At the ML-r2SCAN and r2SCAN+rVV10 level, orthorhombic P$_2$O$_5$ (Pnma, orthorhombic) shows an ion-clamped dielectric constant of 2.6.
According to ML-HSE06 + SOC, AlAs/In$_{0.4375}$Ga$_{0.5625}$As$_{0.3125}$P$_{0.6875}$ on a (001) GaAs substrate (remark: this method failed a lab check) has a CBO (In$_{0.4375}$Ga$_{0.5625}$As$_{0.3125}$P$_{0.6875}$ − AlAs) of -0.1 eV.
At the ML-r2SCAN+rVV10 level, a ZrO$_2$(111) (Fm$\bar{3}$m)/K$_2$Se$_3$(010) (Cmc2$_1$) stack (remark: this method failed a lab check) shows a work of separation per unit area of 0.5 J/m2.
According to ML-DFT (r2SCAN), crystalline AuBa deposited on ZrO$_2$, with 7 interfacial O atoms per nm² (remark: a learned potential made the glass) has an unrelaxed work of separation of 2.9 J/m2.
According to ML-DFT (r2SCAN), V$_3$Al deposited on ZrO$_2$ (remark: a learned potential made the glass; this method failed a lab check) has an EWF of 3.9 eV.
At the ML-r2SCAN+rVV10 with HSE06 band edges level, Pm-3n W(110) on Pmc21 ScGaN2(110) [wurtzite (10-10)], fit 2 (remark: this method failed a lab check) shows a φ$_{Bn}$ of 1.1 eV.
At the ML-DFT (r2SCAN) level, tetragonal Cs$_2$CdSnTe$_4$ (I$\bar{4}$, tetragonal) shows an isotopically pure average lattice thermal conductivity at 300 K (r2SCAN, BTE) of 0.4 W/(m K).
At the ML-DFT (r2SCAN) level, KBe2(BO3)F2 (R32) shows a hole eff. mass of 3 m_0.
According to an ML model of a learned potential, amorphous As$_{35}$Se$_{15}$Te$_{50}$ has a ρ of 5.2 g cm⁻³.
At the ML-r2SCAN+rVV10 level, amorphous Sn91Ta9 oxide (remark: a learned potential made the glass) shows a Young's modulus of elasticity of 125 GPa.
At the ML-DFT (r2SCAN) level, Ta6In2HgIr6 (Pmn21) shows an intraband plasma frequency of 2.7 eV.
At the ML-DFT (r2SCAN) level, the tetragonal SrZn$_2$Si$_2$(0 0 1) surface (I4/mmm, tetragonal) shows an E$_{surf}$ of 1.0 J/m2.
At the ML-r2SCAN+rVV10 level, the Ti-terminated Mn5Si3-structured Ti$_5$Si$_3$(0001)/Fe(110) interface (remark: this method failed a lab check) shows an interface separation energy of 3.7 J/m2.
At the ML-DD-r2SCANH with spin-orbit coupling level, cubic ZrTiPb$_2$O$_8$ (I$\bar{4}$3m, cubic) shows a predicted band gap of 2.7 eV.
According to ML-r2SCAN+rVV10, the NiSi$_2$(110)/PdSe$_2$ monolayer contact has an unrelaxed work of separation W$_{sep}$ of 1.5 J/m2.
According to ML-DFT (r2SCAN), the hexagonal Ti$_{10}$In$_3$As$_3$(10$\bar{1}$2) surface (P$\bar{6}$2m, hexagonal) has a work function of 4.1 eV.
At the ML-DFT (r2SCAN) level, orthorhombic Mn$_2$FeSe$_2$O$_9$ (Ima2, orthorhombic) shows a predicted band gap of 0.7 eV.
At the ML model of a learned potential level, amorphous 79.6TiO$_2$-7.5Al$_2$O$_3$-12.9SiO$_2$ (mol%) shows a ρ of 3.9 g cm⁻³.
According to ML-DFT (r2SCAN), the tetragonal CaH$_2$(1 0 0) surface (P4$_2$/mnm, tetragonal) (from the bulk band edges) has an ionization potential (IP) of 5.7 eV.
According to ML-r2SCAN+rVV10 with HSE06 band edges, monolayer BiOBr on PtTe2 (remark: this method failed a lab check) has a φ$_{Bn}$ of -0.3 eV.
According to ML-DFT (r2SCAN), Ti$_3$Re deposited on Al$_2$O$_3$, with 7 interfacial O atoms per nm² (remark: a learned potential made the glass; this method failed a lab check) has an EWF of 3.7 eV.
According to ML-DFT (r2SCAN), orthorhombic LaYIn (I2$_1$2$_1$2$_1$, orthorhombic) has an intraband plasma frequency of 2.0 eV.
According to ML-RPBE, the (301) surface of TaNi5Pb2 (I4/mmm) has a *CH$_3$ adsorption energy ΔE from RPBE of 0.6 eV.
According to ML-DFT (r2SCAN), amorphous 83ZrO$_2$-11TiO$_2$-6PbO (mol%) (remark: a learned potential made the glass) has a DC dielectric constant of 24.